Neural-network predictions (not simulated directly).

crystal, space group, functional, estimated band gap Eg [eV]
Cd4HgTe5, R3m, ML-DD-r2SCANH with spin-orbit coupling, 0.96